Task: estimate the ML-HSE06 + spin-orbit coupling result for the GaN/Mg0.375Cd0.0625Zn0.5625O heterojunction, (10−10) orientation, at the in-plane lattice constant of GaN (remark: this method failed a lab check).
Answer: CBM of Mg0.375Cd0.0625Zn0.5625O relative to GaN -0.06 eV

Task: estimate the ML-r²SCAN+rVV10 with HSE06 band edges result for zircon-structured ScPO4(100) with a Pt3Sn(111) overlayer.
Answer: n-type Schottky barrier height 2.57 eV

Task: estimate the ML-r2SCAN meta-GGA result for Mg5Ta2Ga3P3Rh3 (I-4).
Answer: intraband plasma frequency 2.46 eV

Task: estimate the ML-r2SCAN meta-GGA result for Li solute in Ir at 600 K.
Answer: Gibbs free energy of grain boundary segregation -0.37 eV

Task: estimate the ML model of a dielectric-dependent hybrid + spin-orbit coupling result for the β-Al1.25In0.25Ga0.5O3/β-(Al0.625Ga0.375)2O3 heterojunction, (−201) orientation, at the in-plane lattice constant of β-Al0.5Ga1.5O3 (remark: this method failed a lab check).
Answer: CBM of β-Al1.25Ga0.75O3 relative to β-Al1.25In0.25Ga0.5O3 0.28 eV

Q: What does ML-HSE06 + spin-orbit coupling give for the AlGaSb (87.5% Al)/In0.6875Ga0.3125As0.625Sb0.375 heterojunction, (001) orientation, at the in-plane lattice constant of InAs (remark: this method failed a lab check)?
A: The CBM of In0.6875Ga0.3125As0.625Sb0.375 relative to Al0.875Ga0.125Sb is -1.14 eV.

Task: estimate the ML-r²SCAN+rVV10 result for CsAgI2 (Cmcm) (remark: without LO-TO splitting).
Answer: maximum zone-center phonon frequency (no LO-TO splitting) 127 cm⁻¹

Task: estimate the ML-r²SCAN+rVV10 result for a BaGeF6(10-10) (R-3m)/BaTiO3(110) (P4mm) junction (remark: this method failed a lab check).
Answer: interfacial work of separation 0.96 J m-2